Rough figures, taken from calculations and perturbed at random.

As for F on O's site next to N on O's site in hexagonal La2O3 (P-3m1) (remark: F_O–N_O(+3) has rearranged away from the named sites; the host may rearrange around F_O–N_O(+3); F_O–N_O(+2) has rearranged away from the named sites; the host may rearrange around F_O–N_O(+2)), the (3+/2+) defect level above the top of the valence band with approximate r²SCAN comes out at 0.54 eV.
With the approximate HSE06 functional, the (+/0) defect level above the top of the valence band for V_W–Re_W in 2H-WSe2 (remark: at or just beyond a band edge in HSE06) works out to about -0.01 eV.
Estimated (0/-) defect level above the top of the valence band for Li on Zn's site next to Li on Zn's site in InGaZnO4 (P2/m, an ordered alloy) (remark: the host may rearrange around Li_Zn–Li_Zn(0)) (approximate PBE0): 1.0 eV.
Modelling C on S's site next to a vacancy of S in 2H-MoS2 (P63/mmc) with approximate HSE06, one finds that the (-/2-) defect level above the top of the valence band is 1.75 eV.
The table lists the approximate HSE06 (+/-) defect level above the top of the valence band for Y_Al–F_O in sapphire (Al2O3) as 7.11 eV.
Within the approximate r²SCAN approximation, the (2+/+) defect level above the top of the valence band for Sn_C–S_C in diamond (C) takes the value about 2.1 eV.
For V_W–V_W in 2H-WS2 (remark: v_W–v_W(-2) may not be converged; the host may rearrange around v_W–v_W(-1)), the approximate r²SCAN (-/2-) defect level above the top of the valence band is 0.73 eV.
We consider Y_Zr–Ti_Hf in ordered Hf0.5Zr0.5O2 (Pc, no. 7, modeled as an ordered alloy), for which the approximate r²SCAN (0/-) defect level above the top of the valence band is -0.02 eV.
The value we adopt for the approximate r²SCAN (+/0) defect level above the top of the valence band of the Re_W defect in 2H-WS2 (remark: the donor level of Re_W is probably too deep) is about 1.18 eV.
Next is interstitial Cu in monoclinic HfO2 (P21/c), where approximate r²SCAN puts the (2+/+) defect level above the top of the valence band at about 1.7 eV.
